Surrogate-model predictions

Within estimated HSE06, the Be_Hf-Na_Hf complex in ferroelectric orthorhombic HfO2 (remark: shallow levels aren't counted) is found to have an energy of the -1/-2 transition above the valence band top of 1.7 eV. Al occupying one Si site in the first coordination shell of an extra F atom between lattice sites in 4H-SiC was studied in surrogate HSE06, where its binding energy (positive if they attract) (Al_Si(-1) + F_i(-1) → Al_Si–F_i(-2)) equals -0.27 eV. F on O's site next to Se on O's site in α-Al2O3 was studied in surrogate HSE06, where its binding energy (attraction positive) for F_O(+1) + Se_O(+1) → F_O–Se_O(+2) equals -0.1 eV.